ML-r2SCAN with HSE06 band edges predicts that a Cl substitutional on O (Cl_{O}) in Rb2Bi2(SeO3)3F2 (#8) (remark: further charges may be stable) has a transition level ε(0/−1) measured from the VBM of 2.63 eV.